Approximate values from a learned model for real and hypothetical materials (not first-principles results)

When the Ca<sub>2</sub>N–InP(001) interface is calculated with ML-r²SCAN, the specific interface energy γ<sub>i</sub> is -0.80 J m⁻².

We ran ML-r²SCAN on the ZrB<sub>12</sub>–ZnO(10-10) interface and found that its specific interface energy γ<sub>i</sub> is 0.41 J m⁻².